* amorphous Co40Fe28Ta21Cu11: ML-r2SCAN (remark: a learned potential made the glass) energy of formation 0.1 eV/atom
* amorphous Fe46Co34Zr16B4: ML-r2SCAN (remark: a learned potential made the glass) energy of formation 0.0 eV/atom
* amorphous tin zinc niobium oxide (Zn/(Sn+Zn+Nb) = 0.32, Nb/(Sn+Zn+Nb) = 0.27): ML-r2SCAN+rVV10 (remark: a learned potential made the glass) energy of formation -2.1 eV/atom
* amorphous Si77La11B6Al6 oxide: ML-r2SCAN+rVV10 (remark: a learned potential made the glass) energy of formation -3.0 eV/atom
* amorphous hafnium tantalum titanium oxide (Ta/(Hf+Ta+Ti) = 0.27, Ti/(Hf+Ta+Ti) = 0.16): ML-r2SCAN+rVV10 (remark: a learned potential made the glass) energy of formation -3.5 eV/atom
* a-Te-As-Hf (37 at.% As and 7 at.% Hf, balance Te): ML-r2SCAN+rVV10 (remark: a learned potential made the glass) energy of formation 0.0 eV/atom
* a-IGZO (In:Ga:Zn = 49:26:25): ML-r2SCAN+rVV10 (remark: a learned potential made the glass) energy of formation -1.8 eV/atom
* amorphous Ge27As52Te21: ML-r2SCAN+rVV10 (remark: a learned potential made the glass) energy of formation 0.1 eV/atom
* amorphous Ta9S61Ge30: ML-r2SCAN+rVV10 (remark: a learned potential made the glass) energy of formation -0.4 eV/atom
* amorphous Ta84Ti16 oxide: ML-r2SCAN+rVV10 (remark: a learned potential made the glass) energy of formation -3.1 eV/atom
* a-Se-Ga-Ge (12 at.% Ga and 7 at.% Ge, balance Se): ML-r2SCAN+rVV10 (remark: a learned potential made the glass) energy of formation -0.2 eV/atom
* amorphous B61Si22Al9Zn8 oxide: ML-r2SCAN+rVV10 (remark: a learned potential made the glass) energy of formation -2.6 eV/atom